Predictions of a model fitted to DFT for possibly hypothetical materials (not first-principles results)

tetragonal CuTa2Se6 (I4/mmm, No. 139) by ML-r²SCAN+rVV10 => predicted VBM–CBM gap 0.0 eV